Task: estimate the ML-DFT-r2SCAN result for amorphous SiO2/HfO2 with an oxide layer of Ac (remark: a learned potential made the glass; this method failed a lab check; the HfO2 is largely crystalline).
Answer: change in threshold voltage -0.599 V